# Output of a DFT surrogate (not calculations)

We ran ML-r²SCAN+rVV10 on NdSbTe (space group #62) (remark: without LO-TO splitting) and found that its highest Γ-point phonon frequency is 169 cm^-1. We ran ML-r2SCAN on Cu$_{4}$InGaO$_{7}$ (space group #194) (remark: without LO-TO splitting) and found that its highest Γ-point phonon frequency is 688 cm^-1.